Machine-learning estimates, not calculations

- monoclinic ZrO2, nearest-neighbour pair of F at a site normally held by O and an interstitial N atom: ML-HSE06 (remark: shallow levels aren't counted) +4/+3 thermodynamic level (from VBM) 0.89 eV